Values estimated by a neural network for real and hypothetical materials (not calculations)

With ML-r2SCAN, we obtain for Sc4AsSe3 (space group P31m) a Poisson's coefficient ν of 0.248. With ML-r2SCAN, we obtain for Mn6Sc2Au (space group Fm-3m) a Poisson's coefficient ν of 0.236. With ML-r2SCAN, we obtain for LaMg2CuRu (space group P6_3/mmc) a Poisson's coefficient ν of 0.335. Calculations on Sn9P4S (space group Cmcm) with ML-r2SCAN yield a Poisson's coefficient ν of 0.282. Calculations on P2Au3Ag (space group Cm) with ML-r2SCAN yield a Poisson's coefficient ν of 0.382. Calculations on Sm3Mn3Cu6Ni5Au4 (space group Pnma) with ML-r2SCAN yield a Poisson's coefficient ν of 0.322. Calculations on CuMg2IrO6 (space group P1) with ML-r2SCAN yield a Poisson's coefficient ν of 0.307. Calculations on CaZr2Ga9 (space group R-3m) with ML-r2SCAN yield a Poisson's coefficient ν of 0.298.